Estimated by a model fitted to DFT

According to ML-estimated hybrid DFT (HSE06), the (Ca_{Hf}–N_{O}) defect complex in HfO2 (Pca21) (remark: shallow levels aren't counted) has a (2+/+) double donor level above the valence band of 1.51 eV.
According to ML-hybrid DFT (HSE06), Be on Ce's site next to Ta on Ce's site in ceria (CeO2) (Fm-3m) has a pairing energy for Be_{Ce}[2-] + Ta_{Ce}[0] → (Be_{Ce}-Ta_{Ce})[2-] (> 0 is attractive) of 0.54 eV.
According to ML-estimated hybrid DFT (HSE06), In on B's site next to interstitial N in BN (F-43m) has a pairing energy for In_{B}[0] + N_{i}[0] → (In_{B}-N_{i})[0] (> 0 is attractive) of 0.14 eV.
At the ML-predicted DFT (r2SCAN) level, palladium diffusing interstitially in TaLiO3 (R3c) (rhombohedral, charge state 0) shows a migration barrier of 0.79 eV.
According to estimated hybrid DFT (HSE06), interstitial Cl next to interstitial Cr in wurtzite AlN (P63mc) (remark: shallow levels aren't counted) has a donor ionization energy (+/0) of 2.53 eV.
At the estimated hybrid DFT (HSE06) level, the (Nb_{In}–K_{i}) defect complex in bixbyite In2O3 shows a pairing energy for neutral pair from neutral constituents (> 0 is attractive) of -0.59 eV.
According to ML-hybrid DFT (HSE06), the (Br_{Te}–In_{Cd}) defect complex in cubic CdTe (remark: shallow levels aren't counted) has a (2+/0) transition level above the valence band of 1.34 eV.
According to ML-hybrid DFT (HSE06), the (Cl_{S}–F_{i}) defect complex in cubic ZnS has a pairing energy for Cl_{S}[+] + F_{i}[-] → (Cl_{S}-F_{i})[0] (> 0 is attractive) of 0.74 eV.
At the estimated hybrid DFT (HSE06) level, bismuth diffusing interstitially in La2O3 (P-3m1) (hexagonal, charge state +1) shows a migration barrier of 0.83 eV.
At the surrogate hybrid DFT (HSE06) level, the (C_{O}–S_{O}) defect complex in α-Al2O3 shows a pairing energy for C_{O}[2+] + S_{O}[0] → (C_{O}-S_{O})[2+] (> 0 is attractive) of 1.89 eV.
According to ML-estimated hybrid DFT (HSE06), Ca on Sn's site next to Li on Sn's site in rutile SnO2 (P42/mnm) has a pairing energy for Ca_{Sn}[0] + Li_{Sn}[0] → (Ca_{Sn}-Li_{Sn})[0] (> 0 is attractive) of 2.24 eV.
According to ML-predicted hybrid DFT (HSE06), Te on O's site next to interstitial Ga in β-Ga2O3 (C2/m) (remark: shallow levels aren't counted) has a (5+/3+) transition level above the valence band of 0.85 eV.